* zirconium ditelluride/ML molybdenum diselenide: ML-r2SCAN+rVV10 with HSE06 band edges (remark: this method failed a lab check) Schottky barrier to the conduction band 1.16 eV
* a-Bi0.46Ti0.34Pd0.16Hf0.04: ML-r2SCAN meta-GGA (remark: a learned potential made the glass) density ρ 9.16 g/cm³
* non-crystalline As0.57Te0.21Zr0.17Se0.05: ML-r2SCAN+rVV10 (remark: a learned potential made the glass) modulus of elasticity 33.9 GPa
* AlV3Co3GeSe12 in Cm: ML-HSE06 hybrid DFT predicted bandgap energy 0.41 eV
* Pd2SnO6 in Cmmm: ML-r2SCAN+rVV10 predicted bandgap energy 0.36 eV
* MgBa2As2 in P2_1/c, vacancy on the magnesium sublattice: ML-r2SCAN+rVV10 with HSE06 band edges (remark: further charges may be stable) (0/1-) defect level above the top of the valence band 0.30 eV
* non-crystalline In0.49Se0.4Ge0.11: ML-r2SCAN meta-GGA (remark: a learned potential made the glass) low-frequency dielectric constant 25.8
* non-crystalline Al0.52B0.43Si0.05O1.53: ML-r2SCAN+rVV10 (remark: a learned potential made the glass) modulus of elasticity 91 GPa
* AlSmSF4 in P-1: ML-r2SCAN+rVV10 E_form -3.62 eV/atom
* sodium(110)/iridium oxide (100) interface: ML-r2SCAN+rVV10 (remark: this method failed a lab check) interface separation energy 2.58 J m-2
* Sr2FrKSb2 in P-1: ML-r2SCAN+rVV10 effective mass of electrons 0.255 m_e
* non-crystalline tantalum lanthanum aluminum oxynitride (La/(Ta+La+Al) = 0.34, Al/(Ta+La+Al) = 0.29, N/(N+O) = 0.2): an ML model of a learned potential density ρ 6.09 g/cm³